Surrogate-model predictions for known or invented materials (not calculations)

At the ML-r²SCAN+rVV10 level, BiIn$_{3}$Te$_{6}$ (011) (P2$_{1}$/c, no. 14) shows an ionization potential of 5.19 eV. According to ML-r²SCAN+rVV10, bilayer InSiS3 (remark: this method failed a lab check) has a work of separation of 0.242 J/m2. At the ML-DFT-PBEsol level, Hf2Ag (I4/mmm) shows a bulk resistivity at room temperature of 20.0 micro-ohm cm. At the ML-r²SCAN+rVV10 level, C$_{7}$H$_{7}$CeN$_{2}$O$_{8}$ (P-1, no. 2) shows a hole mass of 31.4 m_0. According to ML-hybrid DFT (HSE06), CuPd$_{7}$Se$_{2}$S$_{6}$ (Pm, no. 6) has a predicted energy band gap of 0.00 eV. At the ML model of a dielectric-dependent hybrid+SOC level, the Ca$_{0.5}$Sr$_{0.5}$HfO$_{3}$/KNbO$_{3}$ heterojunction (substrate: GdScO$_{3}$(001)) (remark: this method failed a lab check) shows a valence band offset E$_{v}$(first layer) − E$_{v}$(second layer) of -0.34 eV. According to ML-r²SCAN+rVV10, non-crystalline PbBaO$_{x}$N$_{y}$ (Pb:Ba = 70:30, O:N = 83:17) (remark: a learned potential made the glass) has a mass density of 7.03 g cm⁻³. At the ML-r²SCAN+rVV10 level, CsMnAs (111) (P4/nmm, no. 129) shows an E$_{surf}$ of 0.44 J/m2. At the ML-r²SCAN+rVV10 level, the cubic ScS(100)/rhombohedral RbLuO$_{2}$(0001) interface (remark: this method failed a lab check) shows a work of separation of 0.22 J/m2. At the ML-DFT (r2SCAN) level, Ti$_{5}$Ge$_{2}$Sb$_{2}$ (Fmmm, no. 69) shows an incompressibility of 113 GPa. At the ML model of a learned potential level, non-crystalline Y$_{0.82}$Si$_{0.18}$O$_{1.59}$ shows a mass density of 4.70 g cm⁻³. At the ML-DFT (r2SCAN) level, GaCr$_{3}$S$_{6}$ (105) (I4$_{1}$/amd, no. 141) shows an E$_{surf}$ of 0.76 J/m2. At the ML-DFT (r2SCAN) level, one tin and one zinc atom with their lattice sites swapped in ScZn$_{2}$Sn$_{2}$ (P4/nmm, no. 129) (charge: 0) shows a site-exchange energy for two neighboring atoms of 0.52 eV. According to ML-r²SCAN+rVV10, K$_{2}$UPuS$_{4}$ (P2/m, no. 10) has a ΔE$_{f}$ of -1.89 eV atom⁻¹. At the ML-hybrid DFT (HSE06) level, Cs$_{2}$Ca$_{2}$TePb$_{31}$Se$_{33}$ (P-1, no. 2) shows a predicted energy band gap of 1.14 eV. At the ML-DFT (r2SCAN) level, the (21-31) surface of Zn2SiO4 (R-3) shows an ionization potential of 6.70 eV. At the ML-DFT (r2SCAN) level, crystalline BeCr/amorphous HfSiO$_{4}$, interfacial oxygen 7 nm⁻² (remark: a learned potential made the glass) shows a rigid work of separation of 1.49 J/m2. At the ML-r²SCAN+rVV10 with HSE06 band edges level, the orthorhombic SrSnO$_{3}$(010)/Sr$_{3}$Ge$_{2}$O$_{7}$(100) [Cmcm] interface shows a valence band offset E$_{v}$(film) − E$_{v}$(substrate) of -0.08 eV. At the ML-DFT (r2SCAN) level, the (11-20) surface of Hf6Co4Si3Ge6 (R3m) shows a WF of 4.15 eV. At the ML-r²SCAN+rVV10 level, non-crystalline Nb$_{0.4}$Zr$_{0.27}$Si$_{0.19}$Ge$_{0.14}$O$_{2.2}$ (remark: a learned potential made the glass) shows an energy of formation ΔE$_{f}$ of -2.91 eV atom⁻¹. According to ML-hybrid DFT (HSE06), K$_{2}$LiSi$_{4}$As$_{5}$Te$_{2}$ (Cmc2$_{1}$, no. 36) has an ε$_{∞}$ of 7.26. At the ML-DFT (r2SCAN) level, RbGaF$_{4}$ (Cmcm, no. 63) (remark: without LO-TO splitting) shows an ω$_{max}$(Γ) of 612 1/cm. According to ML-r²SCAN+rVV10, C$_{22}$H$_{36}$N$_{4}$O$_{8}$ (P-1, no. 2) has an electron effective mass of 8.5 m_0. According to ML-r²SCAN+rVV10 with HSE06 band edges, the cubic SrS(100)/orthorhombic SiS$_{2}$(110) interface, lattice match 2 has a valence band offset E$_{v}$(film) − E$_{v}$(substrate) of 1.89 eV.